Estimated by a model fitted to DFT

| formula | symmetry | system | method | result |
|---|---|---|---|---|
| monoclinic HfO2 | P21/c | nearest-neighbour configuration of a single Si atom replacing O and substitutional F on the O site | ML-predicted HSE06 | neutral-state association energy 2.76 eV |
| β-SiC | - | N substituting for C in the first coordination shell of one O atom in place of a host Si atom | estimated HSE06 | binding energy (positive if they attract) (N_C(+1) + O_Si(0) → N_C–O_Si(+1)) 1.28 eV |